Surrogate-model predictions for real and hypothetical materials

[ML-r2SCAN+rVV10 with HSE06 band edges] NaSc₂PS₂ (No. 164), S self-interstitial (Sᵢ) (remark: further charges may be stable): (+1/0) donor level below the conduction band = 1.17 eV
[ML-r2SCAN+rVV10 with HSE06 band edges] YScSe₃ (No. 12), Mn substituting for Sc (Mn_Sc) (remark: further charges may be stable): (+1/0) donor level below the conduction band = 1.35 eV
[ML-r2SCAN with HSE06 band edges] RbAsF₆ (No. 148), S substituting for F (S_F) (remark: further charges may be stable): (+1/0) donor level below the conduction band = 4.68 eV
[ML-r2SCAN+rVV10 with HSE06 band edges] WMoSe₄ (No. 187), Br substituting for Se (Br_Se) (remark: further charges may be stable): (+1/0) donor level below the conduction band = 0.40 eV
[ML-r2SCAN with HSE06 band edges] Ge(SiO₃)₂ (No. 205), O self-interstitial (Oᵢ) (remark: further charges may be stable): (+1/0) donor level below the conduction band = 5.17 eV
[ML-hybrid DFT (HSE06)] BaCa₅O₆ (No. 12), Fe substituting for Ca (Fe_Ca) (remark: further charges may be stable): (+1/0) donor level below the conduction band = 2.27 eV
[ML-r2SCAN+rVV10 with HSE06 band edges] NaInSeS (No. 9), Sr substituting for Na (Sr_Na) (remark: further charges may be stable): (+1/0) donor level below the conduction band = 0.05 eV
[ML-DD-RSH-CAM] HfSnS₃ (No. 62), Sb substituting for Sn (Sb_Sn) (remark: further charges may be stable): (+1/0) donor level below the conduction band = 0.20 eV
[ML-hybrid DFT (HSE06)] Cd₂ZnSe₂S (No. 36), In substituting for Zn (In_Zn) (remark: further charges may be stable): (+1/0) donor level below the conduction band = 0.01 eV
[ML-r2SCAN+rVV10 with HSE06 band edges] In₂GeSe (No. 122), interstitial H atom (Hᵢ) (remark: further charges may be stable): (+1/0) donor level below the conduction band = 0.00 eV
[ML-DD-RSH-CAM] AuGeAs (No. 5), Te substituting for As (Te_As) (remark: further charges may be stable): (+1/0) donor level below the conduction band = 0.00 eV
[ML-r2SCAN+rVV10 with HSE06 band edges] C₁₂H₁₂MgCl₂N₂O₂ (No. 2), H monovacancy (V_H) (remark: further charges may be stable): (+1/0) donor level below the conduction band = 1.96 eV
[ML-r2SCAN+rVV10 with HSE06 band edges] TeSe2 (R-3m), interstitial Cu (remark: further charges may be stable): (+1/0) donor level below the conduction band = 0.00 eV
[ML-r2SCAN with HSE06 band edges] SiO2 (I-42d), O vacancy (remark: further charges may be stable): (+1/0) donor level below the conduction band = 5.36 eV
[ML-r2SCAN with HSE06 band edges] Mg₂Si₂As₃P (No. 5), Al substituting for Mg (Al_Mg) (remark: further charges may be stable): (+1/0) donor level below the conduction band = 0.03 eV
[ML-hybrid DFT (HSE06)] Li₄Ta₃NbO₁₂ (No. 146), W substituting for Ta (W_Ta) (remark: further charges may be stable): (+1/0) donor level below the conduction band = 1.12 eV